Estimates for ideal, clean interfaces

Formula & Functional & Remark & Work of separation [J/m²] \\
\hline
R-3m Bi2Te2Se(0001) on Fm-3m HfO2(111) & surrogate r2SCAN+rVV10 & - & 0.27 \\
Ni(111) on a ThCl4(101) substrate & surrogate r2SCAN+rVV10 & this method failed a lab check: work of separation & 0.75 \\
Ta(111) on a W2C(010) substrate & surrogate r2SCAN+rVV10 & - & 6.08 \\
Cmcm TaB(010) on P4/mmm TaRu(110) & surrogate r2SCAN+rVV10 & - & 5.75 \\
FeB(110) on a TiAlN2(110) [rock salt (100)] substrate & surrogate r2SCAN+rVV10 & - & 2.04 \\
LuIr2(100) on a LaCuO3(10-14) substrate & surrogate r2SCAN+rVV10 & - & 3.78 \\
CuZn(110) bonded to LaScO3(010) & surrogate r2SCAN+rVV10 & this method failed a lab check: a work of adhesion's change between two substrates & 1.37 \\
BaPd(010) on an ErMg(111) substrate & surrogate r2SCAN+rVV10 & - & 1.35 \\
Y(0001) bonded to TiSi(110) & surrogate r2SCAN+rVV10 & this method has passed no lab check, and failed one on pairs that react & 2.58 \\
ZrSe2(0001) on a ScPO4(100) substrate & surrogate r2SCAN+rVV10 & - & 0.21 \\
P213 CoSi(100) on I-42m Cu2CdSiTe4(001) & surrogate r2SCAN+rVV10 & this method failed a lab check: work of separation & 1.45 \\
I4/mcm Ta2Si(101) on Pm-3m CoAl(100) & surrogate r2SCAN+rVV10 & - & 5.46 \\
LaGa2(10-12) on a FeAl6(100) substrate & surrogate r2SCAN+rVV10 & - & 2.01 \\
YbSi2(10-11) on a LiBr(110) substrate & surrogate r2SCAN+rVV10 & this method failed a lab check: work of separation & 0.74 \\
Ti3InN(111) on an YCuO2(10-10) substrate & surrogate r2SCAN+rVV10 & this method failed a lab check: work of separation & 2.24 \\
P42/mnm IrO2(110) on P4/mmm K2PtCl4(001) & surrogate r2SCAN+rVV10 & this method failed a lab check: work of separation & 0.4 \\